# Output of a DFT surrogate for known or invented materials

We ran ML-r2SCAN with HSE06 band edges on Li_Ba in double perovskite Ba2MoO6Zn (in the growth limit that most favours this defect) (remark: further charges may be stable) and found that its defect formation energy at mid-gap is 2.1 eV.

When the (001) surface of LaCr2In4 [I4/mmm] is calculated with ML-PBEsol, the E_vac − EF is 3.8 eV.

When Co2Ga3Ru3Ti5 [No. 160] is calculated with ML-r²SCAN, the estimated band gap Eg is 0.0 eV.

When DyAlO3 [Pnma] (at 300 K) is calculated with ML-r²SCAN, the κL (isotopically pure) is 11 W/(m·K).